These notes report only estimates from a machine-learned model of what the named methods would give, not calculations or measurements. Some random noise has been added.

The estimated HSE06 value of the pair binding energy for neutral pair from neutral constituents (positive means attraction) for a vacancy of Al next to Pt on Al's site in theta-Al2O3 (C2/m) is 2.1 eV.
With estimated HSE06, the E<sub>bind</sub> (positive = bound) for neutral defects for the La–Pd complex (La<sub>Mo</sub>–Pd<sub>Mo</sub>) in 2H-molybdenum disulfide (P6<sub>3</sub>/mmc, hexagonal) is 1.3 eV.
Here the E_bind (neutral defects, energy cost of separating the pair) for interstitial S next to interstitial Zn in wurtzite BeO (P63mc) is given by estimated HSE06 as 3.9 eV.
What does estimated HSE06 give for the complex binding energy (neutral pair from neutral constituents, positive = bound) of the Ti–Ru complex (Ti_i–Ru_i) in zircon (ZrSiO4)? 0.0 eV.
